Approximate values: calculated results with some random noise added.

Approximate DFT-r2SCAN puts the migration barrier (along [0 1 0]) for zinc interstitial migration in YF3 (Pnma, no. 62, orthorhombic, neutral charge state) at 0.99 eV.
Q: What is the approximate DFT-r2SCAN migration barrier (in all three dimensions) for C migration by the interstitial mechanism in ZnSe (F-43m, zinc-blende, charge +2)? A: about 0.1 eV.
When vacancy-mediated boron diffusion on the gallium sublattice in GaP (3- charge state) (remark: The lowest form's or the saddle's largest moves, in the smaller cell and then in HSE06, add up to over 0.8 Å, so HSE06's value is less sure) is treated with approximate DFT-r2SCAN, the migration barrier (in all three dimensions) is about 3.14 eV.
Applied to Co migration by the interstitial mechanism in WSe2 (P63/mmc, bulk 2H, charge 0, unpaired electrons: 1) (remark: At the lowest form or the saddle a carrier is only weakly bound, and spreads over much of the supercell), approximate DFT-HSE06 gives the migration barrier (within the (0 0 1) plane) as 0.91 eV.
For Zr migration by the interstitial mechanism in LaAlO3 (R-3c, rhombohedral, charge +4) (remark: In r2SCAN a form with the displaced host atom further from the guest, or the host further rearranged, lies up to 0.5 eV below the lowest compact form), we find the approximate DFT-HSE06 migration barrier (in all three dimensions) to be 3.73 eV.
Method: approximate DFT-HSE06; property: migration barrier (within the (0 0 1) plane); structure: indium interstitial migration in La2O3 (P-3m1, no. 164, hexagonal, 1+ charge state); value: about 0.93 eV.
[approximate DFT-r2SCAN] The migration barrier (in all three dimensions) for magnesium interstitial migration in CaF2 (Fm-3m, no. 225, fluorite-type, 2+ charge state) is 1.8 eV.
Modelling zirconium interstitial migration in BeO (P6_3mc, no. 186, wurtzite, 4+ charge state) (remark: In r2SCAN a form with the displaced host atom further from the guest, or the host further rearranged, lies up to 0.1 eV below the lowest compact form) with approximate DFT-r2SCAN, one finds that the migration barrier (in all three dimensions) is about 1.53 eV.
The migration barrier (within the (0 0 1) plane) obtained with approximate DFT-r2SCAN for Sn migration by the interstitial mechanism in BN (P63/mmc, hexagonal, charge 0, unpaired electrons: 2) is about 0.1 eV.
According to approximate DFT-r2SCAN, the migration barrier (in all three dimensions) for Mn migration by the vacancy mechanism in TiN (Fm-3m, rock-salt, on Ti's site, paired with a vacancy of Ti) equals 3.17 eV.
What does approximate DFT-HSE06 give for the migration barrier (along [0 0 1]) of germanium interstitial migration in Si2N2O (Cmc2_1, no. 36, orthorhombic, 2+ charge state)? 0.8 eV.
When vacancy-mediated tin diffusion on the titanium sublattice in TiO2 (I4_1/amd, no. 141, anatase, 4- charge state) (remark: The r2SCAN search in 96 sites also met a path whose top is at only about 2.1 eV) is treated with approximate DFT-r2SCAN, the migration barrier (in all three dimensions) is about 1.84 eV.
Applied to chlorine interstitial migration in ZrO2 (P2_1/c, no. 14, monoclinic, 1+ charge state) (remark: The r2SCAN search in 96 sites also met a path whose top is at only about 1.2 eV), approximate DFT-r2SCAN gives the migration barrier (within the (1 0 0) plane) as about 1.53 eV.
With exchange and correlation described by approximate DFT-r2SCAN, the migration barrier (in all three dimensions) for platinum interstitial migration in InP (neutral charge state) is 0.75 eV.
When Sn migration by the vacancy mechanism in Ge (Fd-3m, diamond-cubic, on Ge's site, paired with a vacancy of Ge, charge -1, unpaired electrons: 1) (remark: At the lowest form or the saddle a carrier is only weakly bound, and spreads over much of the supercell; The program warned of excitonic_instability at the lowest form or on the highest hop, so an electronic state may not be the lowest) is treated with approximate DFT-r2SCAN, the migration barrier (in all three dimensions) is about 0.69 eV.
For boron interstitial migration in C (Fd-3m, no. 227, diamond-cubic, 1- charge state, unpaired electrons: 2), the migration barrier (in all three dimensions) expected from approximate DFT-r2SCAN is about 3.8 eV.
